Ag2MgGeS4 [I-4], P incorporated on the S sublattice | ML-DFT-HSE06 (remark: further charges may be stable) | (0/-) level relative to the valence band maximum: 1.29 eV
Ho2O2Pb(201) surface [P4/mbm] | an ML model of the study of adsorption in HSE06+D4 (starting from r2SCAN's structures) | N adsorption energy (HSE06+D4): 0.00 eV
MgTa2Ru5B2 [Cm] | ML-DFT-r2SCAN | plasma energy ħω_p: 3.12 eV
a-SiO2/a-HfO2 interface with Gd–W oxide interlayer (cation ratio 50:50) | ML-DFT-r2SCAN (remark: a learned potential made the glass; this method failed a lab check; the HfO2 is largely crystalline) | ΔVt: -0.251 V
CdS/In0.6875Ga0.3125P interface, pseudomorphic on ZnTe(001) | ML-HSE06 with spin–orbit coupling (remark: this method failed a lab check) | VBM of CdS relative to In0.6875Ga0.3125P: -0.97 eV
CaAlGe3 [R-3m] | ML-DFT-r2SCAN | heat of formation: -0.34 eV/atom
K2TlCd3In3Te10 [Pc] | ML-r2SCAN+rVV10 | predicted bandgap energy: 0.88 eV
Ga8Ni3GeB6 [Ibam] | ML-DFT-r2SCAN (remark: without LO-TO splitting) | highest optical phonon frequency at Γ: 808 cm^-1
ZnV3O7 [Pnma] | ML-DFT-r2SCAN (remark: without LO-TO splitting) | highest optical phonon frequency at Γ: 1008 cm^-1
AuS2 [P21/c], migration of the Au vacancy, ion charge: 2, path: the easiest | ML-HSE06 on a learned potential's paths | activation energy for migration: 1.02 eV
RbFeIO6 [P312], Rb and Fe on each other's sites, charge: 0 | ML-DFT-r2SCAN | defect formation energy E_form of a closely spaced antisite pair: 4.79 eV
WSi2/3C-SiC(100) interface | ML-r2SCAN with HSE06 band edges (remark: this method failed a lab check) | barrier height Φ_Bn: 0.52 eV
single-layer PdSe2 on a ZrSiTe electrode | ML-r2SCAN+rVV10 with HSE06 band edges (remark: this method failed a lab check) | barrier height Φ_Bn: 1.24 eV
Ni(111) on YTaO4(−111) (M′-fergusonite structure) | ML-r2SCAN+rVV10 with HSE06 band edges | barrier height Φ_Bn: 1.94 eV
two-layer InOBr | ML-r2SCAN+rVV10 (remark: this method failed a lab check) | work of separation W_sep: 0.214 J/m²
Na2O–SiO2–ZrO2 glass (29.9 mol% Na2O, 53.2 mol% SiO2, 16.9 mol% ZrO2) | ML-r2SCAN with HSE06's shift (remark: a learned potential made the glass; this method failed a lab check) | predicted optical band gap (Tauc): 5.69 eV